Values estimated by a neural network (not first-principles results)

According to ML-HSE06 + SOC, In0.375Ga0.625As0.125Sb0.875/GaSb on InAs(001) (remark: this method failed a lab check) has a conduction band discontinuity ΔE_c (positive if higher in GaSb) of 0.27 eV.
At the ML-HSE06 + SOC level, AlAsP (P fraction 0.5)/GaAsSb (Sb fraction 0.0625), (001) orientation, at the in-plane lattice constant of AlP0.75Sb0.25 (remark: this method failed a lab check) shows a conduction band discontinuity ΔE_c (positive if higher in GaAs0.9375Sb0.0625) of 0.12 eV.
According to ML-HSE06 + SOC, In0.125Al0.1875Ga0.6875As0.5Sb0.5/In0.8125Al0.1875As0.4375P0.5625, (001) orientation, at the in-plane lattice constant of InP0.9375Sb0.0625 (remark: this method failed a lab check) has a conduction band discontinuity ΔE_c (positive if higher in In0.8125Al0.1875As0.4375P0.5625) of -0.22 eV.
According to ML-HSE06 + SOC, In0.25Ga0.75As0.3125P0.6875/ZnSe, (001) orientation, at the in-plane lattice constant of GaAs (remark: this method failed a lab check) has a conduction band discontinuity ΔE_c (positive if higher in ZnSe) of -0.02 eV.
At the ML-HSE06 + SOC level, AlGaSb (Al fraction 0.25)/GaPSb (Sb fraction 0.875), (001) orientation, at the in-plane lattice constant of GaSb (remark: this method failed a lab check) shows a conduction band discontinuity ΔE_c (positive if higher in GaP0.125Sb0.875) of -0.31 eV.
At the ML-HSE06 + SOC level, GaSb/GaAsP (P fraction 0.625), (001) orientation, at the in-plane lattice constant of GaAs (remark: this method failed a lab check) shows a conduction band discontinuity ΔE_c (positive if higher in GaAs0.375P0.625) of 0.08 eV.
According to ML-HSE06 + SOC, In0.625Ga0.375As0.4375P0.5625/Zn0.0625Cd0.5625Hg0.375Se on Cd0.0625Mg0.9375Se(110) (remark: this method failed a lab check) has a conduction band discontinuity ΔE_c (positive if higher in Zn0.0625Cd0.5625Hg0.375Se) of -0.36 eV.
According to ML-HSE06 + SOC, InGaP (In fraction 0.3125)/GaPSb (Sb fraction 0.375), (001) orientation, at the in-plane lattice constant of GaAs (remark: this method failed a lab check) has a conduction band discontinuity ΔE_c (positive if higher in GaP0.625Sb0.375) of 0.11 eV.
At the ML-HSE06 + SOC level, MgS0.9375Te0.0625/Si0.78125Ge0.21875 on Ge0.96875Sn0.03125(001) (remark: this method failed a lab check) shows a conduction band discontinuity ΔE_c (positive if higher in Si0.78125Ge0.21875) of -0.90 eV.
At the ML-HSE06 + SOC level, In0.9375Al0.0625As0.5P0.5/Al0.8125Ga0.1875As0.6875Sb0.3125, (001) orientation, at the in-plane lattice constant of AlAs0.25Sb0.75 (remark: this method failed a lab check) shows a conduction band discontinuity ΔE_c (positive if higher in Al0.8125Ga0.1875As0.6875Sb0.3125) of 0.69 eV.
According to ML-HSE06 + SOC, In0.75Al0.25As0.5P0.5/InAlAs (In fraction 0.25), (001) orientation, at the in-plane lattice constant of InP (remark: this method failed a lab check) has a conduction band discontinuity ΔE_c (positive if higher in In0.25Al0.75As) of 0.42 eV.
At the ML-HSE06 + SOC level, CdS0.3125Se0.4375Te0.25/InAs0.75P0.1875Sb0.0625, (110) orientation, at the in-plane lattice constant of InP0.5625Sb0.4375 (remark: this method failed a lab check) shows a conduction band discontinuity ΔE_c (positive if higher in InAs0.75P0.1875Sb0.0625) of -0.40 eV.
At the ML-HSE06 + SOC level, HgCdSe (Hg fraction 0.3125)/ZnTe, (001) orientation, at the in-plane lattice constant of ZnTe (remark: this method failed a lab check) shows a conduction band discontinuity ΔE_c (positive if higher in ZnTe) of 1.69 eV.
According to ML-HSE06 + SOC, InP/ZnSTe (Te fraction 0.5625), (110) orientation, at the in-plane lattice constant of GaAs0.7P0.3 (remark: this method failed a lab check) has a conduction band discontinuity ΔE_c (positive if higher in ZnS0.4375Te0.5625) of 0.63 eV.
According to ML-HSE06 + SOC, InGaSb (In fraction 0.0625)/In0.6875Ga0.3125As0.4375Sb0.5625, (001) orientation, at the in-plane lattice constant of GaSb (remark: this method failed a lab check) has a conduction band discontinuity ΔE_c (positive if higher in In0.6875Ga0.3125As0.4375Sb0.5625) of -0.49 eV.
At the ML-HSE06 + SOC level, GaAs0.1875P0.3125Sb0.5/AlGaP (Al fraction 0.0625), (001) orientation, at the in-plane lattice constant of GaP (remark: this method failed a lab check) shows a conduction band discontinuity ΔE_c (positive if higher in Al0.0625Ga0.9375P) of 0.26 eV.
According to ML-HSE06 + SOC, In0.1875Ga0.8125As0.5P0.5/ZnSTe (Te fraction 0.5625), (110) orientation, at the in-plane lattice constant of GaAs (remark: this method failed a lab check) has a conduction band discontinuity ΔE_c (positive if higher in ZnS0.4375Te0.5625) of 0.38 eV.
At the ML-HSE06 + SOC level, In0.9375Ga0.0625As0.125P0.875/GaAs0.5625P0.3125Sb0.125, (001) orientation, at the in-plane lattice constant of GaAs (remark: this method failed a lab check) shows a conduction band discontinuity ΔE_c (positive if higher in GaAs0.5625P0.3125Sb0.125) of 0.34 eV.
According to ML-HSE06 + SOC, AlAs/AlGaAs (Al fraction 0.5625), (001) orientation, at the in-plane lattice constant of In0.875Al0.125As (remark: this method failed a lab check) has a conduction band discontinuity ΔE_c (positive if higher in Al0.5625Ga0.4375As) of 0.05 eV.
At the ML-HSE06 + SOC level, MgS0.4375Se0.4375Te0.125/InP, (001) orientation, at the in-plane lattice constant of InP (remark: this method failed a lab check) shows a conduction band discontinuity ΔE_c (positive if higher in InP) of -0.83 eV.
According to ML-HSE06 + SOC, Zn0.875Mg0.125S0.25Te0.75/In0.6875Ga0.3125As0.5P0.5 on InP(001) (remark: this method failed a lab check) has a conduction band discontinuity ΔE_c (positive if higher in In0.6875Ga0.3125As0.5P0.5) of -0.88 eV.
At the ML-HSE06 + SOC level, GaAs0.6875P0.1875Sb0.125/Ge, (001) orientation, at the in-plane lattice constant of InP (remark: this method failed a lab check) shows a conduction band discontinuity ΔE_c (positive if higher in Ge) of -0.15 eV.
According to ML-HSE06 + SOC, Si/In0.75Ga0.25As on Ge(110) (remark: this method failed a lab check) has a conduction band discontinuity ΔE_c (positive if higher in In0.75Ga0.25As) of -0.10 eV.
At the ML-HSE06 + SOC level, InGaP (In fraction 0.75)/SiGe (Ge fraction 0.21875), (001) orientation, at the in-plane lattice constant of Si (remark: this method failed a lab check) shows a conduction band discontinuity ΔE_c (positive if higher in Si0.78125Ge0.21875) of -0.15 eV.
According to ML-HSE06 + SOC, HgZnSe (Hg fraction 0.125)/Al0.9375Ga0.0625As0.875P0.125, (110) orientation, at the in-plane lattice constant of InP (remark: this method failed a lab check) has a conduction band discontinuity ΔE_c (positive if higher in Al0.9375Ga0.0625As0.875P0.125) of 0.60 eV.
According to ML-HSE06 + SOC, Si0.84375Ge0.15625/In0.875Ga0.125P on InP(001) (remark: this method failed a lab check) has a conduction band discontinuity ΔE_c (positive if higher in In0.875Ga0.125P) of 0.43 eV.
According to ML-HSE06 + SOC, In0.1875Ga0.8125P0.8125Sb0.1875/ZnSTe (Te fraction 0.3125), (001) orientation, at the in-plane lattice constant of GaAs (remark: this method failed a lab check) has a conduction band discontinuity ΔE_c (positive if higher in ZnS0.6875Te0.3125) of -0.08 eV.
According to ML-HSE06 + SOC, In0.25Ga0.75As0.25Sb0.75/InAlSb (In fraction 0.125), (001) orientation, at the in-plane lattice constant of GaSb (remark: this method failed a lab check) has a conduction band discontinuity ΔE_c (positive if higher in In0.125Al0.875Sb) of 0.80 eV.
According to ML-HSE06 + SOC, In0.375Ga0.625Sb/Al0.625Ga0.375As0.625Sb0.375 on GaP0.3125Sb0.6875(001) (remark: this method failed a lab check) has a conduction band discontinuity ΔE_c (positive if higher in Al0.625Ga0.375As0.625Sb0.375) of 0.27 eV.
At the ML-HSE06 + SOC level, GaAsSb (Sb fraction 0.6875)/ZnMgSe (Zn fraction 0.875), (001) orientation, at the in-plane lattice constant of GaAs (remark: this method failed a lab check) shows a conduction band discontinuity ΔE_c (positive if higher in Zn0.875Mg0.125Se) of -0.07 eV.
At the ML-HSE06 + SOC level, AlGaAs (Al fraction 0.625)/GaAs, (001) orientation, at the in-plane lattice constant of AlSb (remark: this method failed a lab check) shows a conduction band discontinuity ΔE_c (positive if higher in GaAs) of -0.52 eV.
At the ML-HSE06 + SOC level, In0.5Al0.5As/In0.3125Al0.6875As0.9375Sb0.0625 on Zn0.625Cd0.375Se(001) (remark: this method failed a lab check) shows a conduction band discontinuity ΔE_c (positive if higher in In0.3125Al0.6875As0.9375Sb0.0625) of 0.24 eV.